| Crystal | Space group | Case | Method | Remark | Result |
|---|---|---|---|---|---|
| tetragonal zinc silicon phosphide (ZnSiP2) | I-42d, no. 122 | (101)-oriented surface | ML-r2SCAN+rVV10 | - | γ_surf 1.25 J/m2 |
| largely disordered Ni3Zr on an a-ZrO2 substrate | - | - | ML-DFT-r2SCAN | a learned potential made the glass | rigid work of separation 3.69 J/m2 |
| (10-11) hexagonal SrAuSi surface | P6_3/mmc, no. 194 | - | ML-DFT-r2SCAN | - | work function φ 3.03 eV |
| junction between In0.8125Al0.1875As0.4375Sb0.5625 and In0.0625Al0.75Ga0.1875As, (110) orientation, at the in-plane lattice constant of InAs | - | - | ML-HSE06 with spin–orbit coupling | this method failed a lab check | CBM of In0.0625Al0.75Ga0.1875As relative to In0.8125Al0.1875As0.4375Sb0.5625 0.09 eV |
| monoclinic Na2CeCoSe4 | P2/m, no. 10 | - | ML-DFT-r2SCAN | - | m_h* 2.25 m_0 |
| tetragonal CaTi2O5 | I4_1/amd, no. 141 | - | ML-DFT-r2SCAN | - | direction-averaged phonon thermal conductivity of the isotopically pure crystal at 300 K from the Boltzmann transport equation with r2SCAN 3.7 W m⁻¹ K⁻¹ |
| a-Ge14As32Se33S21 (at.%) | - | - | ML-DFT-HSE06 | a learned potential made the glass | predicted band gap E_g excluding band-tail states 2.33 eV |
| tetragonal Np10Se3 | P4/mbm, no. 127 | - | ML-r2SCAN+rVV10 | - | compression modulus 70 GPa |
| triclinic Y4Bi6Se10O5 | P-1, no. 2 | - | ML-r2SCAN+rVV10 | - | shear modulus of elasticity 26.9 GPa |
| tetragonal CaY3ErMg3Ni | P4/mmm, no. 123 | - | ML-DFT-r2SCAN | - | Drude plasma energy ħΩ_p 2.93 eV |
| rhombohedral VNi2FeO6 | R3, no. 146 | - | ML-r2SCAN+U | - | shear modulus of elasticity 78 GPa |
| face-centered cubic platinum | - | dilute-limit Ta incorporation | ML-DFT-r2SCAN | - | impurity solution energy relative to its pure element -3.84 eV |
| CoRuF6 | P1 | (110) surface, from the bulk band edges | ML-DFT-HSE06 | - | ionization potential (IP) 8.86 eV |
| Sc3Ni2Au | P4/mmm | - | ML-DFT-r2SCAN | - | compression modulus 115 GPa |
| Zr(0001) contact to RbH(100) | - | - | ML-r2SCAN+rVV10 with HSE06 band edges | this method failed a lab check | barrier height Φ_Bn 0.39 eV |
| Au(110) contact to MgCN2(01-12) | - | - | ML-r2SCAN+rVV10 with HSE06 band edges | this method failed a lab check | barrier height Φ_Bn 3.09 eV |
| ScPd/Ga2AsSb(110) | - | - | ML-DFT-r2SCAN | - | interfacial energy per unit area (γ_int) 0.01 J/m2 |
| Ca2La3TeC5 | Pm-3m | - | ML-DFT-r2SCAN | - | compression modulus 74 GPa |
| GeS monolayer supported on graphite | - | - | ML-r2SCAN+rVV10 | - | unrelaxed W_sep 0.33 J/m2 |
| (10-10) trigonal Mg3V6O11 surface | P-3m1, no. 164 | from the bulk band edges | ML-DFT-HSE06 | - | ionization potential (IP) 4.42 eV |
| LaS on 3C-SiC(110) | - | - | ML-r2SCAN with HSE06 band edges | this method failed a lab check | barrier height Φ_Bn 0.77 eV |
| orthorhombic Mg8RhGa2 | Immm, no. 71 | - | ML-DFT-r2SCAN | - | shear modulus of elasticity 29.4 GPa |
| (011) orthorhombic La3Gd5O12 surface | I2_12_12_1, no. 24 | - | ML-RPBE | - | ΔE_N (RPBE) 1.54 eV |
| Nb2AlC/diamond(001) | - | - | ML-r2SCAN with HSE06 band edges | this method failed a lab check | barrier height Φ_Bn 3.94 eV |